Neural-network predictions for known or invented materials (not first-principles results).

When ThZr2F12 (C2/m) is calculated with ML-r2SCAN, the elastic constant C11 is 174 GPa.
When MnNi2Ge (P4/mmm) is calculated with ML-r2SCAN, the real part of the relative permittivity at 633 nm is -1.7.
When YGeTe3 (P-31m) is calculated with ML-HSE06, the predicted smallest valence-to-conduction band separation at the same k-point is 1.54 eV.
When CdMgHfSe2O10 (P-1) is calculated with ML-r2SCAN, the cohesive energy including spin-orbit coupling is 4.50 eV atom⁻¹.
When Pd2UO10P2 (P1) is calculated with ML-r²SCAN shifted to the HSE06 gap, the predicted absorption edge offset above Eg is 0.074 eV.
When TaTi9Sb2Pd21Rh7 (I4/mmm) is calculated with ML-r2SCAN, the imaginary part of the dielectric constant due to interband transitions at 3 eV is 22.6.
When Rh4RuGe5 (P4/mmm) is calculated with ML-r2SCAN, the longitudinal sound velocity is 5.17 km s⁻¹.
When Pd3Ba4Si (Pmm2) is calculated with ML-r2SCAN, the ρ0 × λ is 37.6 ×10⁻¹⁶ Ω m².
When K2Sr2Ir3F18 (I41/amd) is calculated with ML-r²SCAN shifted to the HSE06 gap, the ideal PCE at 0.5 μm absorber thickness (direct transitions only) is 11.0 %.
We ran ML-r2SCAN on CaSiMn2O6 (R-3) (at 300 K) and found that its phonon thermal conductivity for a grain size of 100 nm is 5.9 W/(m·K).
We ran ML-r²SCAN with HSE06 band edges on a Cl substitutional on O in Cs3YAs2O8 (P21) (in the growth that favours it most) (remark: further charges may be stable) and found that its defect formation energy at the valence band maximum (q = +1) is -1.29 eV.
When the (01-12) surface plane of NaPF6 (R-3) is calculated with ML-r2SCAN, the energy of filled surface states above the top of the valence band is 0.309 eV.
We ran ML-r²SCAN shifted to the HSE06 gap on Cd5(PO4)3Cl (P63/m) and found that its refractive index n (λ → ∞) is 1.77.
When ZnGe2P2 (P1) is calculated with ML-r²SCAN+rVV10, the net spin moment is 0.000 μB/atom.
When Tl3Ge2ScTe6 (C2/m) is calculated with ML-r²SCAN+rVV10, the predicted smallest valence-to-conduction band separation at the same k-point is 0.72 eV.
We ran ML-r²SCAN+rVV10 with HSE06 band edges on F-43m CdTe(100) on P63/mmc MoTe2(0001) and found that its conduction band discontinuity ΔEc (positive if higher in the film) is 0.36 eV.
When Pd2NiY3 (P4/mmm) is calculated with ML-r2SCAN, the spin polarization of the density of states at the Fermi level is -3 %.
When Rh4ScSr2Sb3 (P-4m2) is calculated with ML-r2SCAN, the imaginary part of the dielectric constant due to interband transitions at 1 eV is 26.1.
We ran ML-r²SCAN+rVV10 on Al (111) on a rutile-type GeO2 (101) substrate (remark: this method failed a lab check) and found that its min(W_sep, 2γ_metal) is 2.13 J/m².
When V2BiYO8 (I-4m2) is calculated with ML-r2SCAN, the ionic contribution to the dielectric constant is 17.9.
We ran ML-r²SCAN+U on BaHgMo2O8 (R-3) (at 300 K) and found that its phononic part of the thermal conductivity is 0.94 W/(m·K).
When Al8NiTi2 (Pmmm) is calculated with ML-r2SCAN, the Debye sound velocity vD is 5.10 km s⁻¹.
When MgFr2HF3 (Immm) is calculated with ML-r²SCAN shifted to the HSE06 gap, the optical absorption coefficient for vertical transitions at a wavelength of 589 nm is 0.0 per μm.
When Hf6NiGa (P4/mmm) is calculated with ML-r2SCAN, the imaginary part of the dielectric constant due to interband transitions at 0.75 eV is 61.